Machine-learning estimates, not calculations

1. h-BN [P63/mmc], Mo on B's site next to N on B's site: surrogate HSE06 (remark: shallow levels aren't counted) transition level above valence band (-1/-2) 5.36 eV
2. quartz (SiO2) [P3221], Ca_Si substitutional defect with Te occupying one O site as its nearest neighbour: ML-predicted HSE06 binding energy for all-neutral constituents 4.7 eV
3. monoclinic ZrO2 [P21/c], complex of Sn on the Zr sublattice and the C-on-O substitution at nearest-neighbour separation: surrogate HSE06 (remark: shallow levels aren't counted) ε(+4/+2) referenced to the valence band edge 2.63 eV
4. diamond (C), Pd_C substitution beside a Ge atom occupying a C site: surrogate HSE06 pair binding energy (Ge_C(0) + Pd_C(+1) → Ge_C–Pd_C(+1)) 0.07 eV